# Estimates from a network trained on simulations for real and hypothetical materials

With ML-r2SCAN with HSE06's shift, we obtain for amorphous Si80Co20 oxynitride with 48% N (remark: a learned potential made the glass; this method failed a lab check) an estimated optical gap E_opt from Tauc extrapolation of 3.96 eV.
Calculations on non-crystalline Nb21.07La5.66Bi4.09Si0.63O68.55 with ML-r2SCAN with HSE06's shift (remark: a learned potential made the glass; this method failed a lab check) yield an estimated optical gap E_opt from Tauc extrapolation of 4.14 eV.
With ML-r2SCAN with HSE06's shift, we obtain for non-crystalline Si25.6Mg8.7B7O35.2N23.5 (remark: a learned potential made the glass; this method failed a lab check) an estimated optical gap E_opt from Tauc extrapolation of 5.30 eV.
With ML-r2SCAN with HSE06's shift, we obtain for non-crystalline Al26.9Na9.3Si3.8P2.1O57.9 (remark: a learned potential made the glass; this method failed a lab check) an estimated optical gap E_opt from Tauc extrapolation of 5.58 eV.
With ML-r2SCAN with HSE06's shift, we obtain for non-crystalline Al18.4Ba12.8Zn6.4Ti5.1O57.2 (remark: a learned potential made the glass; this method failed a lab check) an estimated optical gap E_opt from Tauc extrapolation of 4.73 eV.
Calculations on non-crystalline gallium-silver-selenium (11 at.% Ga, 7 at.% Ag and 82 at.% Se) with ML-r2SCAN with HSE06's shift (remark: a learned potential made the glass; this method failed a lab check) yield an estimated optical gap E_opt from Tauc extrapolation of 1.06 eV.
Calculations on amorphous Si84Co16 oxide with ML-r2SCAN with HSE06's shift (remark: a learned potential made the glass; this method failed a lab check) yield an estimated optical gap E_opt from Tauc extrapolation of 5.11 eV.
With ML-r2SCAN with HSE06's shift, we obtain for non-crystalline silver-germanium-tellurium (40 at.% Ag, 29 at.% Ge and 31 at.% Te) (remark: a learned potential made the glass; this method failed a lab check) an estimated optical gap E_opt from Tauc extrapolation of 0.48 eV.
With ML-r2SCAN with HSE06's shift, we obtain for non-crystalline germanium-antimony-selenium (16 at.% Ge, 12 at.% Sb and 72 at.% Se) (remark: a learned potential made the glass; this method failed a lab check) an estimated optical gap E_opt from Tauc extrapolation of 1.60 eV.
With ML-r2SCAN with HSE06's shift, we obtain for non-crystalline Hf20.1P11.3O68.6 (remark: a learned potential made the glass; this method failed a lab check) an estimated optical gap E_opt from Tauc extrapolation of 5.97 eV.
Calculations on non-crystalline Si24.7W10.6O31.7N33 with ML-r2SCAN with HSE06's shift (remark: a learned potential made the glass; this method failed a lab check) yield an estimated optical gap E_opt from Tauc extrapolation of 3.44 eV.
With ML-r2SCAN with HSE06's shift, we obtain for amorphous Ge37Sb49Te14 (remark: a learned potential made the glass; this method failed a lab check) an estimated optical gap E_opt from Tauc extrapolation of 0.27 eV.
Calculations on non-crystalline Mg-doped B2O3 (6 cation % Mg) with ML-r2SCAN with HSE06's shift (remark: a learned potential made the glass; this method failed a lab check) yield an estimated optical gap E_opt from Tauc extrapolation of 7.81 eV.
With ML-r2SCAN with HSE06's shift, we obtain for non-crystalline Ti19.5Hf9.9La4.8O65.9 (remark: a learned potential made the glass; this method failed a lab check) an estimated optical gap E_opt from Tauc extrapolation of 4.24 eV.
Calculations on non-crystalline Zr23Sr11.1Hf3O63 with ML-r2SCAN with HSE06's shift (remark: a learned potential made the glass; this method failed a lab check) yield an estimated optical gap E_opt from Tauc extrapolation of 5.28 eV.
Calculations on non-crystalline germanium-antimony-selenium (11 at.% Ge, 57 at.% Sb and 32 at.% Se) with ML-r2SCAN with HSE06's shift (remark: a learned potential made the glass; this method failed a lab check) yield an estimated optical gap E_opt from Tauc extrapolation of 0.39 eV.